Estimated by a model fitted to DFT

Formula  Functional  Remark  Result
PbO(001)/Pt(001) interface  estimated r2SCAN+rVV10  this method failed a lab check: a work of adhesion's change between two substrates  interfacial cleavage energy 1.4 J/m2
cubic CdSe(110)/cubic RbCl(100)  estimated r2SCAN+rVV10  -  work of separation (WoS) 0.2 J/m2